These calculated values have been blurred a little, so none is exact

Compound & Symmetry & System & Functional & Remark & Result \\
\hline
monoclinic ZrO2 & P21/c & Sr at a site normally held by Zr as a nearest neighbour of one F atom in an interstitial position & approximate HSE06 & Sr_Zr–F_i(0) can rearrange into a lower defect; the host may rearrange around Sr_Zr–F_i(0); Sr_Zr–F_i can rearrange into a lower defect; the host may rearrange around Sr_Zr(0); the host may rearrange around F_i(0); F_i can rearrange into a lower defect & complex binding energy, Sr_Zr(0) + F_i(0) → Sr_Zr–F_i(0) 1.82 eV \\
3C-SiC & - & B_Si + V_Si complex, q = 0, unpaired electrons: 1 & approximate HSE06 & - & energy barrier for diffusion (excluding formation) (in all three dimensions) 7.39 eV \\
HfZrO4 & Pc & one Mg atom in place of a host Hf atom with the Ga-on-Hf substitution as its nearest neighbour, an ordered alloy & approximate HSE06 & the host may rearrange around Ga_Hf–Mg_Hf(+1); the host may rearrange around Mg_Hf(+1); a lower state of Mg_Hf(+1) may be missing & binding energy (positive if they attract) (Ga_Hf(0) + Mg_Hf(+1) → Ga_Hf–Mg_Hf(+1)) 1.14 eV \\
HfSiO4 & I41/amd & B on Si's site next to Y on Hf's site & approximate HSE06 & - & complex binding energy, B_Si(+1) + Y_Hf(-1) → B_Si–Y_Hf(0) 1.25 eV \\
polar orthorhombic HfO2 & - & N_O-Sc_Hf complex & approximate HSE06 & - & complex binding energy for total charge +1 0.63 eV \\
wurtzite AlN & - & Mg substituting for Al paired with Mg on the Al site & approximate HSE06 & - & equilibrium binding energy at the valence band's top 0.19 eV \\
Si-I & - & complex of zinc at a silicon site and a chromium atom at an interstitial site & approximate HSE06 & - & neutral complex dissociation energy 2.33 eV \\
wurtzite GaN & - & one In atom in place of a host Ga atom immediately neighbouring a vacancy left by a missing N atom & approximate HSE06 & - & charge-neutral pair binding energy 1.15 eV \\
β-Ga2O3 & - & K interstitial, q = +1 & approximate r2SCAN & - & diffusion barrier (along [0 1 0]) 0.71 eV \\